These calculated values have been blurred a little, so none is exact.

When Ga migration by the vacancy mechanism in Ag (Fm-3m, fcc, on Ag's site, paired with a vacancy of Ag) is treated with approximate r2SCAN, the single-vacancy formation energy is about 0.7 eV.
Method: approximate r2SCAN; property: single-vacancy formation energy; structure: vacancy-assisted diffusion of substitutional Mo on Au sites in gold; value: 0.64 eV.
Approximate r2SCAN | vacancy-assisted diffusion of substitutional Si on Cu sites in copper | single-vacancy formation energy | about 1.10 eV
Going by approximate r2SCAN, the single-vacancy formation energy for vacancy-assisted diffusion of substitutional Mo on Nb sites in niobium should be 2.55 eV.
The short answer is that the approximate r2SCAN single-vacancy formation energy for vacancy-assisted diffusion of substitutional Nb on Ni sites in nickel is about 1.6 eV.
The approximate r2SCAN number for the single-vacancy formation energy of vacancy-assisted diffusion of substitutional Nb on Al sites in aluminum is 1.2 eV.
Property: single-vacancy formation energy; system: vacancy-assisted diffusion of substitutional Ta on Ag sites in silver (remark: The lowest form has the vacancy as far from the guest as the definition allows, so they may repel, and be kept together only by the definition); approximate r2SCAN value: about 0.9 eV.
With the approximate r2SCAN functional, the single-vacancy formation energy for Co migration by the vacancy mechanism in Ta (Im-3m, bcc, on Ta's site, paired with a vacancy of Ta) works out to about 2.97 eV.
The short answer is that the approximate r2SCAN single-vacancy formation energy for vacancy-assisted diffusion of substitutional Si on Al sites in aluminum is 1.1 eV.
The single-vacancy formation energy for vacancy-assisted diffusion of substitutional Ta on Rh sites in rhodium, according to approximate r2SCAN, is about 2.4 eV.
As for vacancy-assisted diffusion of substitutional Ni on Ru sites in ruthenium, the single-vacancy formation energy with approximate r2SCAN comes out at 2.80 eV.
Note on vacancy-assisted diffusion of substitutional Ga on Au sites in gold: single-vacancy formation energy with approximate r2SCAN is about 0.86 eV.
Question: For vacancy-assisted diffusion of substitutional Al on Ag sites in silver, what is the single-vacancy formation energy in approximate r2SCAN? Answer: about 0.8 eV.
With approximate r2SCAN, the single-vacancy formation energy for vacancy-assisted diffusion of substitutional Cr on Al sites in aluminum (remark: The lowest form has the vacancy as far from the guest as the definition allows, so they may repel, and be kept together only by the definition) is 1.4 eV.
The approximate r2SCAN single-vacancy formation energy for Ag migration by the vacancy mechanism in Au (Fm-3m, fcc, on Au's site, paired with a vacancy of Au) is about 0.11 eV.
